Surrogate-model predictions for possibly hypothetical materials (not calculations)

KBa23Bi15O60(SO4) (R3m, No. 160), (11-20) face by ML-r2SCAN → surface energy γ 0.60 J m-2
Pb3SnS8 (P3221), (10-10) surface by ML-r2SCAN → surface energy γ 0.22 J m-2